Estimates from a network trained on simulations (not simulated directly):

Q: What does ML-r2SCAN+rVV10 give for NiAl(110) on Ga-ended Ti2GaC(0001) (211 MAX structure)?
A: The interfacial spacing d is 2.09 angstrom.

Task: estimate the ML-r2SCAN+rVV10 result for the Co (0001)–In$_2$O$_3$ (110) (bixbyite type) interface.
Answer: interfacial spacing d 1.57 angstrom

Q: What does ML-r2SCAN+rVV10 give for Co(0001) on LaGaO3(120) (orthorhombic perovskite structure)?
A: The interfacial spacing d is 1.42 angstrom.

Q: What does ML-r2SCAN+rVV10 give for Hf(0001) on LiTaO3(11−20) (lithium niobate structure)?
A: The interfacial spacing d is 1.16 angstrom.

Q: What does ML-r2SCAN+rVV10 give for the Ca (111)–rock salt-type ZrN (001) interface?
A: The interfacial spacing d is 2.66 angstrom.

Q: What does ML-r2SCAN+rVV10 give for Pd(001) on ZrC(110) (rock salt structure)?
A: The interfacial spacing d is 1.80 angstrom.

Task: estimate the ML-r2SCAN+rVV10 result for the V (110)–rock salt-type SrO (001) interface.
Answer: interfacial spacing d 2.35 angstrom

Task: estimate the ML-r2SCAN+rVV10 result for Sb(0001) on Y-ended YB2(11−21) (aluminium diboride structure).
Answer: interfacial spacing d 1.69 angstrom

Task: estimate the ML-r2SCAN+rVV10 result for the Ir (111)–rhombohedral MoB2-type MoB$_2$ (01$\bar{1}$2) interface.
Answer: interfacial spacing d 1.86 angstrom

Task: estimate the ML-r2SCAN+rVV10 result for Ru(0001) on MoC(10−11) (tungsten carbide structure).
Answer: interfacial spacing d 2.08 angstrom

Q: What does ML-r2SCAN+rVV10 give for the Sn (100)–ThH2-type Pt$_2$Si (101) interface?
A: The interfacial spacing d is 2.14 angstrom.

Q: What does ML-r2SCAN+rVV10 give for the Fe (110)–rock salt-type HfC (001) interface?
A: The interfacial spacing d is 1.88 angstrom.

Q: What does ML-r2SCAN+rVV10 give for the CuAu (101)–andalusite-type Al$_2$SiO$_5$ (101) interface?
A: The interfacial spacing d is 1.84 angstrom.

Q: What does ML-r2SCAN+rVV10 give for the RuAl (110)–B-type pentoxide-type Ta$_2$O$_5$ (110) interface?
A: The interfacial spacing d is 1.86 angstrom.

Task: estimate the ML-r2SCAN+rVV10 result for TiN(001) on SnO2-ended BaSnO3(001) (cubic perovskite structure).
Answer: interfacial spacing d 2.03 angstrom

Q: What does ML-r2SCAN+rVV10 give for the Na (110)–wurtzite-type ZnO (10$\bar{1}$0) interface?
A: The interfacial spacing d is 1.83 angstrom.

Task: estimate the ML-r2SCAN+rVV10 result for Ba(110) on ReB2(10−10) (rhenium diboride structure).
Answer: interfacial spacing d 2.48 angstrom

Task: estimate the ML-r2SCAN+rVV10 result for W(110) on Ca-ended CaSnO3(010) (orthorhombic perovskite structure).
Answer: interfacial spacing d 2.32 angstrom

Task: estimate the ML-r2SCAN+rVV10 result for the TiAl (101)–sinoite-type Si$_2$N$_2$O (110) interface.
Answer: interfacial spacing d 1.90 angstrom

Task: estimate the ML-r2SCAN+rVV10 result for the NiAl (110)–anti-CdI2-type Nb$_2$C (0001) interface.
Answer: interfacial spacing d 2.25 angstrom

Task: estimate the ML-r2SCAN+rVV10 result for Ca(111) on HfGeO4(001) (scheelite structure).
Answer: interfacial spacing d 1.37 angstrom

Q: What does ML-r2SCAN+rVV10 give for the Ag (001)–zabuyelite-type Li$_2$CO$_3$ (001) interface?
A: The interfacial spacing d is 2.68 angstrom.

Q: What does ML-r2SCAN+rVV10 give for Al(001) on OsB2(110) (ruthenium diboride structure)?
A: The interfacial spacing d is 1.76 angstrom.

Task: estimate the ML-r2SCAN+rVV10 result for TiAl(101) on La2SiO5(100) (X1 oxyorthosilicate structure).
Answer: interfacial spacing d 1.91 angstrom

Task: estimate the ML-r2SCAN+rVV10 result for the Pt (001)–fluorite-type CeO$_2$ (111) interface.
Answer: interfacial spacing d 1.86 angstrom

Task: estimate the ML-r2SCAN+rVV10 result for the K (110)–monazite-type LaPO$_4$ (010) interface.
Answer: interfacial spacing d 1.90 angstrom

Q: What does ML-r2SCAN+rVV10 give for the Cd (0001)–delafossite-type PtCoO$_2$ (11$\bar{2}$0) interface?
A: The interfacial spacing d is 2.10 angstrom.

Q: What does ML-r2SCAN+rVV10 give for the Pt (111)–Ta-terminated TaN (0001) (tungsten carbide type) interface?
A: The interfacial spacing d is 2.21 angstrom.

Task: estimate the ML-r2SCAN+rVV10 result for Sb(0001) on Pd2Si(0001) (Fe2P structure).
Answer: interfacial spacing d 2.10 angstrom

Task: estimate the ML-r2SCAN+rVV10 result for the Ni (001)–CuAl2-type W$_2$B (101) interface.
Answer: interfacial spacing d 1.64 angstrom

Q: What does ML-r2SCAN+rVV10 give for Ca(111) on KTaO3(110) (cubic perovskite structure)?
A: The interfacial spacing d is 1.06 angstrom.

Q: What does ML-r2SCAN+rVV10 give for Ir(111) on Ti-ended Ti2SnC(0001) (211 MAX structure)?
A: The interfacial spacing d is 2.22 angstrom.